Estimates, from a fitted model

For each compound: ML-estimated fundamental band gap [eV]; ML-estimated volume per atom [Å³]; ML-estimated ε_0
RbHgCl3: 3.4 30.0 13.1
Pt0.95Pd0.05Se2: 0.9 20.4 21.4
LiSn2N3: 2.0 12.83 12.9
InBiS3: 1.4 23.6 36.0
SrCuS0.15Se0.85F: 2.8 18.11 11.8
AsInO4: 4.0 12.81 8.9
K0.92C5H5N0.08: 2.5 11.10 4.30
Sn4Se0.25S0.75O3: 1.4 20.7 20.3
Pb4Bi3S8Cl: 1.0 25.4 102
NbP2Te6: 0.58 29.2 24.4
Cd0.25Ga0.8Sb0.75Te0.2: 0.75 29.3 15.1
P0.95O0.05: 1.3 21.8 10.0
Bi2Te1.12S1.88: 0.29 28.6 94
Na2ZnGe2S5.25Se0.75: 2.9 23.4 8.4
BaBi4Se7: 0.50 29.4 73
Na0.99Li0.01F: 11.0 12.39 5.1